Estimates only: a machine-learned model predicted what each named method would give, and no value below is a calculation or measurement. Some random noise has been added.

In this work, the segregation energy per atom (most stable interface position minus a position inside the semiconductor) for Au at an interstitial site at an interface site in the Rh/Si(001) stack (remark: an idealized interface) at the estimated r2SCAN level is -2.0 eV.
With exchange and correlation described by estimated r2SCAN, the relaxed separation work for the Ag(001)/rock salt-type ZrN(001) stack with S at an areal density of 12.4 nm^-2 between the layers (remark: not checked against measurements) is 0.79 J/m².
We consider a layer of Fe(110) on a substrate of Pt-ended delafossite-type PtCoO2(0001) with 1.5e15 C atoms per square centimetre sandwiched between them (remark: this method has passed no lab check, and failed one on pairs that react), for which the estimated r2SCAN+rVV10 work of adhesion (energy per area to part the interface into relaxed surfaces, leaving the impurity where the energy is lower) is 4.4 J/m².
Method: estimated HSE06; property: binding energy (neutral pair relative to its separate neutral parts, positive if bound); structure: a pair of adjacent defects in germanium comprising an extra vanadium atom between lattice sites and interstitial Li; value: 0.81 eV.
The short answer is that the estimated HSE06 trapping energy (energy released when the neutral cluster binds one more neutral interstitial) for vanadium at an interstitial site added to a vacancy with two Ga on neighbouring lattice sites in Ge (Fd-3m) is about 2.5 eV.
Property: work of separation (relaxed separated slabs minus the joined interface, per unit area, with the impurity on its preferred side); system: Pt(001) deposited over Cl impurities at 5.8e14 cm⁻² on delafossite-type PtCoO2(11-20) (remark: not checked against measurements); estimated r2SCAN value: 0.7 J/m².
The short answer is that the estimated r2SCAN+rVV10 relaxed work of adhesion for an overlayer of Mo(110) on LaAlO3(10-10) (rhombohedral perovskite structure) with O at an areal density of 10.0 nm^-2 at the buried interface (remark: this method failed a lab check: a work of adhesion's change between two substrates) is 1.4 J/m².
For an interface holding 8.6e14 O atoms per square centimetre between Os(0001) and TiSi2(010) (C54 structure) (remark: this method has passed no lab check, and failed one on pairs that react), we find the estimated r2SCAN+rVV10 work of separation to be 2.3 J/m2.
Density functional theory with estimated r2SCAN puts the segregation energy (best interface site versus semiconductor bulk, negative values favour pile-up) for the As-on-Si substitution placed at the amorphous Ta0.8Zr0.2O2.4-on-SiGe3(001) interface (remark: an idealized interface; a learned potential made the glass) at -0.3 eV.
